crystal, symmetry, system, method, migration barrier [eV]
SrMoO₄, I4₁/a, "vacancy-mediated Sr self-diffusion, ion charge: 2, path: the easiest", ML-r²SCAN on a learned potential's paths, 1.9
cubic pyrochlore Ca₂Nb₂O₇, -, "Caᵢ diffusion, ion charge: 2, path: the easiest", ML-HSE06 on a learned potential's paths, 1.0